Estimated by a model fitted to DFT

- rutile titanium(IV) oxide, N–Si complex (N_O–Si_O): ML-DFT-HSE06 binding energy of the complex for (N_O–Si_O)′ from N_O′ + Si_O× (energy cost of separating the pair) 0.66 eV
- theta-aluminum(III) oxide (No. 12), Zn-for-Al substitution next to the vanadium interstitial: ML-estimated DFT-HSE06 (remark: shallow levels aren't counted) charge-state transition level (−/0) referenced to the VBM 5.71 eV
- 4H-carborundum, Sc–O complex (Sc_Si–O_i): estimated DFT-HSE06 (remark: shallow levels aren't counted) charge-state transition level (3−/−) referenced to the VBM 2.93 eV
- wurtzite gallium mononitride (No. 186), Mg–Zr complex (Mg_Ga–Zr_Ga): ML-DFT-HSE06 binding energy of the complex for neutral defects (energy cost of separating the pair) 3.6 eV
- monoclinic gallium sesquioxide, Mo–Nb complex (Mo_Ga–Nb_Ga): ML-estimated DFT-HSE06 (remark: shallow levels aren't counted) charge-state transition level (2+/3+) referenced to the VBM 2.37 eV
- m-hafnium(IV) oxide, Nb–W complex (Nb_Hf–W_Hf): surrogate DFT-HSE06 binding energy of the complex for (Nb_Hf–W_Hf)′′ from Nb_Hf′ + W_Hf′ (energy cost of separating the pair) -0.12 eV
- cassiterite (tin(IV) oxide), Nb–Co complex (Nb_Sn–Co_i): surrogate DFT-HSE06 binding energy of the complex for (Nb_Sn–Co_i)•• from Nb_Sn• + Co_i• (energy cost of separating the pair) -0.27 eV
- GaAs (F-43m), Ta migration by the interstitial mechanism, zinc-blende, charge +5: surrogate DFT-HSE06 migration barrier 2.51 eV
- CuAu-I ordered InGaAs2 (P-4m2), W on In's site next to interstitial Be, an ordered alloy: ML-estimated DFT-HSE06 binding energy of the complex for neutral defects (energy cost of separating the pair) 0.2 eV
- w-aluminium nitride, vacancy–Co complex (V_N–Co_i): estimated DFT-HSE06 binding energy of the complex for (V_N–Co_i)•• from V_N• + Co_i• (energy cost of separating the pair) 0.18 eV
- alpha-quartz silicon(IV) oxide, Se–Sn complex (Se_O–Sn_Si): ML-DFT-HSE06 (remark: shallow levels aren't counted) charge-state transition level (+/3+) referenced to the VBM 0.91 eV
- zinc-blende aluminium arsenide, P–Se complex (P_As–Se_As): ML-DFT-HSE06 binding energy of the complex for (P_As–Se_As)• from P_As× + Se_As• (energy cost of separating the pair) 0.02 eV
- monoclinic zirconium(IV) oxide, Ca–W complex (Ca_Zr–W_Zr): surrogate DFT-HSE06 binding energy of the complex for neutral defects (energy cost of separating the pair) 5 eV
- 2H-tungsten(IV) selenide, Sr–Ti complex (Sr_W–Ti_W): surrogate DFT-HSE06 binding energy of the complex for Fermi level at the valence band maximum (energy cost of separating the pair) 1.01 eV
- h-boron nitride, Mg–Y complex (Mg_B–Y_B): estimated DFT-HSE06 (remark: shallow levels aren't counted) charge-state transition level (0/+) referenced to the VBM 1.49 eV
- alpha-quartz germanium(IV) oxide (No. 152), Be–Cl complex (Be_Ge–Cl_O): ML-estimated DFT-HSE06 (remark: shallow levels aren't counted) charge-state transition level (0/+) referenced to the VBM 1.66 eV
- zinc-blende Si0.5Ge0.5 (No. 216), P–Pt complex (P_Ge–Pt_Si), chemically ordered alloy: ML-estimated DFT-HSE06 (remark: shallow levels aren't counted) charge-state transition level (0/+) under the CBM 0.82 eV
- bixbyite diindium trioxide (No. 206), Fe-for-In substitution next to the vanadium interstitial: ML-estimated DFT-HSE06 binding energy of the complex for (Fe_In–vanadium_i)••• from Fe_In× + vanadium_i••• (energy cost of separating the pair) 0.36 eV
- α-SnO (P4/nmm), K on Sn's site next to S on O's site: ML-DFT-HSE06 binding energy of the complex for neutral defects (energy cost of separating the pair) 0.28 eV
- zinc-blende ZnTe, In hopping between interstitial positions, 3+ charge state: surrogate DFT-HSE06 migration barrier 1.22 eV
- diamond cubic elemental silicon, Cu–O complex (Cu_i–O_i): estimated DFT-HSE06 (remark: shallow levels aren't counted) charge-state transition level (0/+) under the CBM 0.07 eV
- α-germanium, Ga–Te complex (Ga_Ge–Te_Ge): ML-estimated DFT-HSE06 binding energy of the complex for (Ga_Ge–Te_Ge)• from Ga_Ge′ + Te_Ge•• (energy cost of separating the pair) 0.83 eV
- Si2N2O (Cmc21), La on Si's site next to a vacancy of Si: ML-predicted DFT-HSE06 binding energy of the complex for (La_Si–V_Si)• from La_Si× + V_Si• (energy cost of separating the pair) 3.05 eV
- zircon-type hafnium(IV) silicate, Cu–H complex (Cu_Hf–H_i): ML-DFT-HSE06 binding energy of the complex for Fermi level in the middle of the gap (energy cost of separating the pair) 2.37 eV
- beta-trisilicon tetranitride (No. 176), P–Te complex (P_Si–Te_N): ML-predicted DFT-HSE06 (remark: shallow levels aren't counted) charge-state transition level (0/2+) referenced to the VBM 2.64 eV
- rhombohedral lanthanum aluminium oxide (No. 167), Ga–Li complex (Ga_La–Li_i): surrogate DFT-HSE06 (remark: shallow levels aren't counted) charge-state transition level (−/+) referenced to the VBM 4.35 eV
- HfZrO4 (Pc), Ga on O's site next to La on Hf's site, an ordered alloy: ML-predicted DFT-HSE06 (remark: shallow levels aren't counted) charge-state transition level (2+/4+) referenced to the VBM 2.36 eV
- 2H-tungsten(IV) sulfide (No. 194), Re–N complex (Re_W–N_i): ML-DFT-HSE06 (remark: shallow levels aren't counted) charge-state transition level (0/+) referenced to the VBM 0.25 eV
- bixbyite yttrium sesquioxide, Sn–Sn complex (Sn_Y–Sn_Y): surrogate DFT-HSE06 (remark: shallow levels aren't counted) charge-state transition level (0/2+) referenced to the VBM 3.65 eV
- indium gallium zinc oxide (InGaZnO4) (No. 10), Na–Zr complex (Na_In–Zr_In), chemically ordered alloy: ML-estimated DFT-HSE06 (remark: shallow levels aren't counted) charge-state transition level (−/0) referenced to the VBM 0.61 eV
- garnet Y3Al5O12, Sn hopping between interstitial positions, 2+ charge state: ML-DFT-r2SCAN migration barrier 1.02 eV